Machine-learning estimates for known or invented materials (not first-principles results)

V2SnCuBr8 (space group C2/c), 300 K by ML-r2SCAN => median free path of the heat carriers 10.4 nm
SbOCl3 (space group P2_12_12_1), 300 K by ML-r2SCAN => median free path of the heat carriers 8.1 nm
lanthanum arsenate (LaAsO4) (space group I4_1/a), 300 K by ML-r2SCAN => median free path of the heat carriers 28.1 nm
MgGe2Se5 (space group C2), 300 K by ML-r²SCAN+rVV10 => median free path of the heat carriers 33.7 nm
Cs2Gd6N2S7 (space group C2/m), at 300 K by ML-r²SCAN+rVV10 => median free path of the heat carriers 23.4 nm
NaTiO5N (space group P2_1/c), 300 K by ML-r2SCAN => median free path of the heat carriers 3.7 nm
K2S (space group Fm-3m), at 300 K by ML-r²SCAN+rVV10 => median free path of the heat carriers 22.8 nm
In2Mo3O12 (space group C2/c), at 300 K by ML-r2SCAN => median free path of the heat carriers 12.9 nm
Cu3Sr2O5 (space group Cmmm), 300 K by ML-r2SCAN => median free path of the heat carriers 19.2 nm
barium aluminate (BaAl2O4) (space group Cmcm), 300 K by ML-r2SCAN => median free path of the heat carriers 11.0 nm
V2O5 (space group P212121), at 300 K by ML-r2SCAN => median free path of the heat carriers 10.1 nm
MgNa2F4 (space group Pbam), 300 K by ML-r2SCAN => median free path of the heat carriers 6.4 nm
CdAg2GeS4 (space group Pna2_1), 300 K by ML-r2SCAN => median free path of the heat carriers 18.6 nm
CdCs4P2 (space group R-3m), 300 K by ML-r²SCAN+rVV10 => median free path of the heat carriers 14.1 nm
Ga2AsIrSe3 (space group P6_3/mmc), 300 K by ML-r²SCAN+rVV10 => median free path of the heat carriers 113 nm
MgTe6O13 (space group R-3), 300 K by ML-r2SCAN => median free path of the heat carriers 35.0 nm